{"compound": "In2Ca3As4", "space_group": "Pnnm, No. 58", "method": "ML-HSE06 with spin-orbit coupling where it matters, averaged at 300 K, over all directions", "⟨mh*⟩ (HSE06) [m_e]": 0.311}
{"compound": "NbMn2O6", "space_group": "P4_2nm, No. 102", "method": "ML-r2SCAN+U", "hole mass [m_e]": 1.88}
{"compound": "Li4Ce3Y2ScSe11", "space_group": "P212121", "method": "ML-r²SCAN", "hole mass [m_e]": 39}
{"compound": "ZnBi2B2O7", "space_group": "Pba2, No. 32", "method": "ML-r²SCAN", "hole mass [m_e]": 2.42}
{"compound": "NiGa2Cl2H6O6", "space_group": "Pnma, No. 62", "method": "ML-r2SCAN+U", "hole mass [m_e]": 10.4}
{"compound": "LaLiSe2", "space_group": "R-3m, No. 166", "method": "ML-r²SCAN", "hole mass [m_e]": 1.13}
{"compound": "Ti8S3I8BrCl4", "space_group": "P1, No. 1", "method": "ML-r2SCAN+U+rVV10", "hole mass [m_e]": 7.0}
{"compound": "RbSCN", "space_group": "Pnma, No. 62", "method": "ML-r2SCAN+rVV10", "hole mass [m_e]": 3.4}
{"compound": "delta-CdI2O6", "method": "ML-r2SCAN+rVV10", "hole mass [m_e]": 4.7}
{"compound": "Ac2H4Se", "space_group": "R-3m, No. 166", "method": "ML-r2SCAN+rVV10", "hole mass [m_e]": 0.78}
{"compound": "In3Na2KI6", "space_group": "C2/m, No. 12", "method": "ML-r2SCAN+rVV10", "hole mass [m_e]": 1.15}
{"compound": "CuAsSe2", "space_group": "Cc, No. 9", "method": "ML-r²SCAN", "hole mass [m_e]": 0.74}
{"compound": "KBi3O4I2", "space_group": "Amm2", "method": "ML-r²SCAN", "hole mass [m_e]": 1.28}
{"compound": "Sn2AgNdSe4", "space_group": "P2_1/m, No. 11", "method": "ML-r²SCAN", "hole mass [m_e]": 0.45}
{"compound": "BaSrAlCo2RhO12", "space_group": "Pc", "method": "ML-r2SCAN+U", "hole mass [m_e]": 8.0}
{"compound": "Cs2KBa2W2O8(AsO4)", "space_group": "P-1", "method": "ML-r²SCAN", "hole mass [m_e]": 22.7}